Surrogate-model predictions

| formula | space group | case | theory | remark | result |
|---|---|---|---|---|---|
| molybdenite (MoS₂) | P6₃/mmc | Sr_Mo-V_S associate | estimated HSE06 hybrid DFT | - | binding energy (positive if they attract) (Sr_Mo(0) + v_S(0) → Sr_Mo–v_S(0)) 1.6 eV |
| bixbyite In₂O₃ | - | Crᵢ-Oᵢ associate | ML-estimated HSE06 hybrid DFT | shallow levels aren't counted | transition level above valence band (+1/0) 2.36 eV |
| HfO₂ | Pca2₁ | Naᵢ-Oᵢ associate | surrogate HSE06 hybrid DFT | - | binding energy (positive if they attract) (between neutral defects) 3.27 eV |
| InP | - | As_In-Ga_P associate | ML-predicted HSE06 hybrid DFT | - | binding energy (positive if they attract) (As_In(+1) + Ga_P(0) → As_In–Ga_P(+1)) 1.45 eV |
| MgO | - | Be_Mg-Ga_Mg associate | ML-HSE06 hybrid DFT | shallow levels aren't counted | transition level above valence band (+1/-1) 5.36 eV |
| monoclinic O₂Zr | P2₁/c | Cu_Zr-P_O associate | ML-estimated HSE06 hybrid DFT | shallow levels aren't counted | transition level above valence band (+1/0) 2.86 eV |
| 4H-CSi | P6₃mc | vanadium replacing C complexed with vanadium replacing Si | ML-estimated HSE06 hybrid DFT | - | binding energy (positive if they attract) (vanadium_C(0) + vanadium_Si(-1) → vanadium_C–vanadium_Si(-1)) 1.09 eV |
| corundum (Al₂O₃) | - | Kᵢ-Naᵢ associate | ML-HSE06 hybrid DFT | - | binding energy (positive if they attract) (between neutral defects) 2.07 eV |